Compound  Symmetry  Method  Effective mass of electrons [mₑ]
LiWSbO6  Ima2  ML-DFT-r2SCAN  1.6
BaTaNbO6  P2/m  ML-DFT-r2SCAN  1.8
Sr4Be4GeO10  P-43m  ML-DFT-r2SCAN  0.5
CTA (CsTiO(AsO4))  -  ML-DFT-r2SCAN  6
NaCdAlI6  C2  ML-r2SCAN+rVV10  0.8
NbBaCrO5  Pbcm  ML-r2SCAN+U  1.6
C15H10KNO5  P21  ML-r2SCAN+rVV10  9
Ca3ZrF10  Cmcm  ML-DFT-r2SCAN  11
AlCrS3  C2/c  ML-DFT-r2SCAN  2.2
YBiAl2O6  R3  ML-r2SCAN+U  0.8
Pm2SiO4Se  Pbcm  ML-r2SCAN+U  1.4
Ni2InO2(PO4)  C2/c  ML-DFT-r2SCAN  0.5
Zn2Pd5Se2Br10  Pm  ML-r2SCAN+U+rVV10  1.3
Cs2BePH  P21/m  ML-DFT-r2SCAN  0.8
CaZrSi2O7  C2  ML-DFT-r2SCAN  4
Mg4MnS5  C2/m  ML-DFT-r2SCAN  1.0
FrLuPo2  R-3m  ML-r2SCAN+rVV10  0.4
NaMg23ON7F24  Cc  ML-r2SCAN+rVV10  0.5
Rb3AgMo2O8  P-3m1  ML-DFT-r2SCAN  6
CsGdF4  Pmma  ML-DFT-r2SCAN  14
Na3TaNb2O6  P63/mmc  ML-HSE06 with spin-orbit coupling where it matters, over all directions  1.2
LuBiO3  Pnma  ML-r2SCAN+rVV10  0.9
Mg4W3Mo2N10H2  P63/mmc  ML-r2SCAN+rVV10  0.7
MgCoF4  P-1  ML-r2SCAN+U  37
Y2Ag3BiSe6  C2/m  ML-DFT-r2SCAN  0.4
Lu3Sc3Ga2O12  R-3  ML-r2SCAN+U  1.0
KRbBeCl4  Pccm  ML-r2SCAN+rVV10  0.4
Na8SnTi6O18  R-3m  ML-DFT-r2SCAN  2.7
K2NiF6  R-3m  ML-DFT-r2SCAN  6
SrAl2Te2S2  Cccm  ML-r2SCAN+rVV10  0.5
InH3C5N2F2  Pm  ML-r2SCAN+rVV10  2.0
Fr3GdSb2O6  P-3m1  ML-DFT-r2SCAN  1.0